formula & symmetry & theory & Curie Weiss temperature [K] \\
\hline
orthorhombic Li$_6$Be$_3$Cu$_5$Ge$_4$O$_{19}$ & Amm2 & ML-r2SCAN+U & -26 \\